A fitted model's guesses for materials that may not exist (not simulated directly).

Cr18H10ClZr3O3 in P-3 by ML-r2SCAN+rVV10 -> density 5.9 g/cm³
WCr2Tl4Ac2O18 in P1 by ML-r²SCAN -> density 7.6 g/cm³
Hf2ScBe2N5 in C2221 by ML-r²SCAN -> density 7.8 g/cm³
Sn4Zr9Hf3 in P-31m by ML-r2SCAN+rVV10 -> density 8.6 g/cm³
Cu4ScMg in F-43m by ML-r²SCAN -> density 6.2 g/cm³
Ni2CoHf in P4/mmm by ML-r²SCAN -> density 12 g/cm³
Tl2Na3Br5Cl2 in I4/mmm by ML-r2SCAN+rVV10 -> density 4.4 g/cm³
BiSc4As2 in Cmcm by ML-r²SCAN -> density 5.6 g/cm³